{"formula": "rhombohedral Cs2LiFe3F12", "sg": "R-3m", "xc": "ML-hybrid DFT (HSE06)", "predicted band gap [eV]": 4.7}